Estimates from a network trained on simulations for possibly hypothetical materials

Calculations on the orthorhombic La3TaO7(100)/orthorhombic RuP2(010) heterojunction with ML-r2SCAN+rVV10 with HSE06 band edges yield a conduction offset (film less substrate) of 3.78 eV. With ML-r2SCAN+rVV10, we obtain for Fe3K2Na9Rb2Te16 (space group #160) a density of 4.23 g/cm³. With ML-r2SCAN+rVV10, against HSE06's band edges, we obtain for a substitutional platinum impurity at the lithium site in AsLi3Se4 (space group #31) a defect's deepest level, from the nearer band edge of 0.96 eV. Calculations on B6EuLiPS9Se4 (space group #2) with ML-r2SCAN yield a distance to the next valence band of its spin of 0.006 eV.